Estimates for ideal, clean interfaces

estimated r2SCAN+rVV10 predicts that CrB(010) grown on PtCoO2(0001) has a separation work of 5.8 J m⁻².

estimated r2SCAN+rVV10 predicts that Ba(110) bonded to Y-terminated YB2(0001) (aluminium diboride type) (remark: this method has passed no lab check, and failed one on pairs that react) has an ideal work of separation (W_sep) of 1.1 J m⁻².

estimated r2SCAN+rVV10 gives Pm-3m LaPb3(111) on Im-3m Na(111) a separation work of 0.8 J m⁻².

estimated r2SCAN+rVV10 gives Ag(110) grown on Bi(0001) a separation work of 1 J m⁻².